Estimates, from a fitted model

# ML-estimated fundamental gap [eV]; ML-estimated heat of formation [eV/at.]; ML-estimated Debye temperature [K]
AlP0.9Sb0.1 | 2.02, -0.73, 483
MgSc2S3.84Se0.16 | 2.89, -2.03, 367
Cs2CoTe1.6S0.4 | 1.82, -0.90, 122
Li2RuS3 | 0.47, -0.94, 319
GeS0.51Se0.49 | 1.35, -0.33, 240
Hg0.96Be0.04S | 1.30, -0.27, 149
ZrNCl0.9Br0.1 | 2.76, -2.06, 301
Tl2MnSn2Se6 | 1.23, -0.49, 150
K2.9Rb0.1O | 1.82, -0.90, 154
CaIr0.89Ru0.11O3 | 0.28, -1.95, 393
SiPCu | 1.50, -0.21, 430
K3.2Cs0.8Fe2Se5 | 1.17, -1.03, 167
Cs2NaBi0.09Sb0.91Br6 | 2.38, -1.46, 137
Sr3Al2Cu2Se2O5 | 2.78, -2.49, 377
Sr2CdTeS6 | 2.17, -1.11, 243
CaMgP2Zn | 1.91, -0.95, 431
Li0.97Zn0.03Ge1.95Ga0.05N3 | 3.82, -0.51, 633
Mg3Sb2Se6 | 1.50, -0.87, 229
B2Se0.08S1.92O9 | 6.73, -1.81, 492
Ba2Mn0.85Sm0.15Ag1.86Se2O2 | 1.29, -1.78, 212
Cs2Ga3Te6Ag | 1.16, -0.70, 149
Ag1.8S0.15Se0.85 | 0.49, -0.12, 150
PdClF | 2.26, -1.09, 205
CuCd2HfS4 (No. 121) | 2.05, -0.96, 217
Li2Te0.03H7C4S5.97 | 2.91, -0.22, 245
Co2RhPb2F12 | 2.92, -2.18, 255
In0.85Ga0.15As (No. 216) | 0.50, -0.30, 251
K10Cd4Ge4S17 | 3.08, -1.09, 220
CoBiSe | 0.15, -0.24, 266
Sr1.93Ca0.07NiWO6 | 3.17, -2.63, 423
RbBaSnS4 | 2.90, -1.37, 184
GaSb0.9As0.1 | 0.65, -0.23, 276